Approximate values from a learned model for known or invented materials (not first-principles results)

tetragonal MgThN$_2$ in I-42d, Nb$_\text{Th}$ center by ML-DD-RSH-CAM (remark: further charges may be stable) -> transition level ε(+1/0) measured from the VBM 2.5 eV
MgZnTe2 in P-4m2, Tb on Zn's site by ML-HSE06 (remark: further charges may be stable; 4f levels left out) -> transition level ε(+1/0) measured from the VBM 2.4 eV
Mg2HfO4 in C2/m, C on O's site by ML-r2SCAN with HSE06 band edges (remark: further charges may be stable) -> transition level ε(+1/0) measured from the VBM 2.5 eV
orthorhombic SrHfO$_3$ in Pnma, Li$_\text{Sr}$ center by ML-DD-RSH-CAM (remark: further charges may be stable) -> transition level ε(+1/0) measured from the VBM 1.5 eV
orthorhombic K$_2$AuAs in Cmcm, Tm$_\text{Au}$ center by ML-HSE06 (remark: further charges may be stable; 4f levels left out) -> transition level ε(+1/0) measured from the VBM 0.8 eV
triclinic YPSe$_3$S in P-1, As$_\text{Se}$ center by ML-HSE06 (remark: further charges may be stable) -> transition level ε(+1/0) measured from the VBM 0.8 eV
monoclinic Zn$_2$Si$_2$AsP$_3$ in C2, La$_\text{Zn}$ center by ML-HSE06 (remark: further charges may be stable) -> transition level ε(+1/0) measured from the VBM 1.7 eV
MgCO3 in R-3c, Sc on Mg's site by ML-HSE06 (remark: further charges may be stable) -> transition level ε(+1/0) measured from the VBM 5.8 eV
rhombohedral HgMgSeS in R3m, F$_\text{Se}$ center by ML-r2SCAN+rVV10 with HSE06 band edges (remark: further charges may be stable) -> transition level ε(+1/0) measured from the VBM 1.0 eV
C14H16N2O5S in P-1, S vacancy by ML-r2SCAN+rVV10 with HSE06 band edges (remark: further charges may be stable) -> transition level ε(+1/0) measured from the VBM 0.7 eV
TiAl₂TlFeO₈ in P2₁, Vac_O defect by ML-DD-RSH-CAM (remark: further charges may be stable) -> transition level ε(+1/0) measured from the VBM 3.4 eV
orthorhombic Na$_2$Ge$_2$S$_5$ in Cmcm, V$_\text{Ge}$ center by ML-HSE06 (remark: further charges may be stable) -> transition level ε(+1/0) measured from the VBM 1.1 eV